hexagonal Sc₃CuAu₂Si₃ (P6̄2m)
functional: ML-r2SCAN meta-GGA
largest principal plasma frequency: 2.51 eV

NbFeCuZn (I-4m2)
functional: ML-r2SCAN meta-GGA
CIELAB lightness: 79.3